Surrogate-model predictions for known or invented materials (not calculations).

When Y6Ta2SeS3 (space group C2/m) is calculated with ML-DFT-r2SCAN, the K0 is 84 GPa. We ran ML-r²SCAN+U on tetragonal Rb2NiO2 (space group #139) and found that its electron band mass is 20 m_0.